Task: estimate the ML-r2SCAN meta-GGA result for LiSrF3 in Pm-3m.
Answer: electronic contribution to the dielectric constant 2.3

Task: estimate the ML-r2SCAN meta-GGA result for Ba4Sc3AlN4O4 in Pca21.
Answer: electronic contribution to the dielectric constant 5.0

Q: What does ML-r2SCAN meta-GGA give for RuVSeO6 in P21212?
A: The r2SCAN high-frequency relative permittivity is 7.9.

Q: What does ML-r2SCAN meta-GGA give for Mg8CdZn3Te12 in P1?
A: The r2SCAN high-frequency relative permittivity is 5.8.

Task: estimate the ML-r2SCAN+rVV10 and HSE06 result for K2CeSb2S6 in C2/m.
Answer: electronic contribution to the dielectric constant 6.9

Q: What does ML-r2SCANh give for CdBSbTe in R3m?
A: The electronic contribution to the dielectric constant is 10.

Task: estimate the ML-r2SCAN and HSE06 result for FrOCN in Ima2.
Answer: electronic contribution to the dielectric constant 2.4

Task: estimate the ML-r2SCAN and r2SCAN+rVV10 result for TiTaS6 in P-1.
Answer: electronic contribution to the dielectric constant 10

Task: estimate the ML-r2SCAN meta-GGA result for TiTeO5 in C2/c.
Answer: electronic contribution to the dielectric constant 5.0

Q: What does ML-r2SCAN meta-GGA give for RaPtV2O8 in C2/m?
A: The electronic contribution to the dielectric constant is 4.4.

Q: What does ML-r2SCAN meta-GGA give for Y2Ag2Te3S in Pmn21?
A: The electronic contribution to the dielectric constant is 9.

Task: estimate the ML-HSE06 hybrid DFT result for Li3VO4·3H2O in R3.
Answer: electronic contribution to the dielectric constant 2.5

Task: estimate the ML-r2SCAN and HSE06 result for Ca4Ru2O9 in Cc.
Answer: electronic contribution to the dielectric constant 4.9

Task: estimate the ML-r2SCAN meta-GGA result for SrCeCuSe2S in Cmcm.
Answer: r2SCAN high-frequency relative permittivity 6.7

Task: estimate the ML-r2SCAN and r2SCAN+rVV10 result for CuScS2 in C2/m.
Answer: electronic contribution to the dielectric constant 9

Q: What does ML-r2SCAN and r2SCAN+rVV10 give for In4Ga4SbP7 in F-43m?
A: The electronic contribution to the dielectric constant is 11.